{"compound": "Mg4ZnO5", "space_group": "C2/m", "system": "Au on Zn's site", "method": "ML-HSE06", "remark": "further charges may be stable", "donor level (+1/0) above Ev [eV]": 2.69}
{"compound": "potassium copper niobium selenide (KCu2NbSe4)", "space_group": "Ama2", "system": "W on the Nb site", "method": "ML-r²SCAN+rVV10 with HSE06 band edges", "remark": "further charges may be stable", "donor level (+1/0) above Ev [eV]": 1.40}